A fitted model's guesses for materials that may not exist (not simulated directly)

Calculations on the BiAlxSc1−xO3 (x = 0.5)–NaSbO3 heterointerface on NdGaO3(001) with an ML model of a dielectric-dependent hybrid + spin-orbit coupling (remark: this method failed a lab check) yield a CBM of the second layer relative to the first layer of -1.4 eV.

Calculations on amorphous Zn0.79Al0.12Ti0.09 with ML-DFT (r2SCAN) (remark: a learned potential made the glass) yield an energy of formation ΔE_f of 0.0 eV per atom.

Calculations on Rh3HgAg2 [I-4m2, no. 119] with ML-r²SCAN, quasi-harmonic to first order yield an α_V/3 at 300 K (r2SCAN) of 14 ppm/°C.

Calculations on RbBa2IO6 [P-43m, no. 215] with ML-hybrid DFT (HSE06) yield a static dielectric constant of 14.